Estimated by a model fitted to DFT

At the ML-estimated r2SCAN+rVV10 level, La(001) on B-ended VB2(0001) (aluminium diboride structure) (remark: this method has passed no lab check, and failed one on pairs that react) shows a work of separation of 4.02 J/m².